Estimates from a network trained on simulations (not simulated directly):

We ran ML-HSE06 + SOC on the In<sub>0.25</sub>Ga<sub>0.75</sub>As<sub>0.8125</sub>P<sub>0.1875</sub>/In<sub>0.1875</sub>Ga<sub>0.8125</sub>As<sub>0.8125</sub>P<sub>0.1875</sub> interface on GaAs(001) (remark: this method failed a lab check) and found that its barrier height for electrons going from In<sub>0.25</sub>Ga<sub>0.75</sub>As<sub>0.8125</sub>P<sub>0.1875</sub> to In<sub>0.1875</sub>Ga<sub>0.8125</sub>As<sub>0.8125</sub>P<sub>0.1875</sub> is 0.05 eV. We ran ML-HSE06 + SOC on the In<sub>0.3125</sub>Al<sub>0.375</sub>Ga<sub>0.3125</sub>N/Al<sub>x</sub>Ga<sub>1−x</sub>N (x = 0.1875) interface on GaN(0001) (remark: this method failed a lab check) and found that its barrier height for electrons going from In<sub>0.3125</sub>Al<sub>0.375</sub>Ga<sub>0.3125</sub>N to Al<sub>0.1875</sub>Ga<sub>0.8125</sub>N is 0.67 eV.